Estimates, from a fitted model

compound | ML-estimated average atomic volume [Å³]
monoclinic PtGdRbO₃ (space group C2/m): 16.1
Nb₀.₃Ta₀.₇As: 17.3
CaAsC₂O₉: 14.6
Hg₂CuRb₂Br₈: 32
V₃LiSe₂O₁₂: 12.7
C8H2Cl4K2O6Pb: 16.2
H₈WC₃Br₂Cl₄O₂: 15.7
K₁.₈Rb₀.₂In₂P₂HO₁₀: 13.3